Learned estimates of DFT results for materials that may not exist (not first-principles results)

Cu2HgGeS4(001) (I-42m) on top of NbRuSb(100) (F-43m); ML-r²SCAN+rVV10 (remark: this method failed a lab check); separation work 1.98 J/m2